Estimates, from a fitted model

Columns: ML-estimated bulk modulus B [GPa]; ML-estimated melting point [K]
ErGePO6 = 150, 1657
MgHgS2 = 54, 1268
Sr2C3 = 59, 1617
BTe (P4/nmm, no. 129) = 37, 1191
TiCo12 = 180, 1545
Ta0.94Zr0.06C0.994 = 340, 3947
SiRh2 = 230, 1857
SrNd2TiV2O11 = 110, 1697
B1.6La0.4TeO6 = 90, 1341
FeGdB2O6 = 160, 1591
LaB12Ru4 = 240, 2240
Dy2TeCl2O3 = 66, 1525
Ta0.13Se0.87Si = 37, 1237
Gd4V (P63/mmc, no. 194) = 42, 1296
Cu2.75Zn0.25N0.98O0.05 = 120, 1323
Zn0.89Be0.11Te = 53, 1399
Si2Cl1.8Br0.2O3 = 19, 692
Li6Mn7Nb2O15 = 120, 1639
MgTeH2O5 = 77, 1095
Br4InLiO12 = 24, 618
IrF4 = 32, 594
Cd2TaO4OH = 110, 1387
MgHo2O4 (Pnma, no. 62) = 140, 2331
RbCaCl3 (Pm-3m) = 25, 1059